{"formula": "W₃Te₂Se₄", "sg": "C2/c, #15", "xc": "ML-r2SCAN and r2SCAN+rVV10", "low-frequency dielectric constant": 13}
{"formula": "Sr₂Si₃O₈", "sg": "C2/m, #12", "xc": "ML-r2SCAN0", "low-frequency dielectric constant": 10}